ML-r2SCAN shifted to the HSE06 gap predicts that CaTiSeO6 (space group P312) has a birefringence at long wavelengths of 0.16.

ML-r2SCAN+rVV10 shifted to the HSE06 gap gives K₃SbBr₆ (space group P2₁/c) a birefringence at long wavelengths of 0.008.

ML-r2SCAN shifted to the HSE06 gap predicts that Sn₄Ac₄Na₅O₁₆F (space group I4̄) has a birefringence at long wavelengths of 0.008.

ML-r2SCAN+rVV10 shifted to the HSE06 gap predicts that CsKMg2P2 (space group P4mm) has a birefringence at long wavelengths of 0.04.

ML-r2SCAN shifted to the HSE06 gap predicts that PdAgAsO₆ (space group P3̄1c) has a birefringence at long wavelengths of 0.6.

ML-r2SCAN shifted to the HSE06 gap predicts that WBa₃O₅Cl₂ (space group Cmcm) has a birefringence at long wavelengths of 0.03.

ML-r2SCAN shifted to the HSE06 gap predicts that CsAsO₃ (space group Pbcm) has a birefringence at long wavelengths of 0.04.

ML-r2SCAN shifted to the HSE06 gap gives SnAgLa₃Se₇ (space group P6₃) a birefringence at long wavelengths of 0.03.